Estimates, from a fitted model

For each compound: ML-estimated band gap [electron volts]; ML-estimated formation enthalpy [eV/atom]; ML-estimated linear thermal expansivity [10⁻⁶/K]; ML-estimated thermal conductivity κ [W/(m K)]; ML-estimated volume per atom V₀ [Å³ per atom]
Ba6C2FeN7: 1.33 -0.83 16.0 1.3 20.5
BaN2Ti: 1.64 -1.48 10.5 5.4 16.19
CoEuMo2O8: 2.33 -2.27 6.9 2.7 14.65
Ag3NbS4: 2.44 -0.52 14.5 1.1 25.1
Mg2Si0.79Ge0.21: 0.77 -0.26 13.4 4.1 21.4
HoZn0.97Cu0.03O3: 3.09 -2.79 9.1 4.4 12.33
CdRh2Se4: 0.97 -0.53 7.9 3.6 21.3
PbBi0.56Ge1.44Te4: 0.28 -0.27 15.8 0.50 31.0
NaSe4TiTl3: 1.53 -0.79 19.2 0.36 28.7
In1.86Al0.02Sc0.112S3: 2.09 -0.82 12.3 1.6 22.9
As3IrP3: 0.61 -0.41 7.3 11 18.00
CuGeSe3: 1.39 -0.32 11.6 1.7 23.3
AgFe0.09Ga0.91O2: 2.58 -1.43 7.6 3.9 12.36
AgSbSe4Zr: 0.97 -0.75 13.6 0.67 25.2
Dy3GaSe6: 2.01 -1.76 11.5 1.0 25.3
AsInSe4Tl2: 1.54 -0.38 17.3 0.34 28.3
Ru0.85Ti0.15S1.95: 0.83 -0.71 8.6 7.1 16.02
Li3S2SbSe2: 2.26 -0.91 14.5 2.3 22.8
DyH4O6P: 6.96 -2.18 15.9 1.4 10.03
Ba3Dy2P3.9As0.1O16: 6.56 -3.29 12.4 1.7 13.98
CoO2(SeN)2: 2.48 -0.20 18.9 2.7 17.30
In2PbSe6Si: 1.79 -0.58 11.8 0.53 26.8
F2Li2O9Pb3Si3: 4.49 -2.52 12.8 1.4 13.47
Cs6I4S: 3.83 -1.63 40.8 0.49 47.9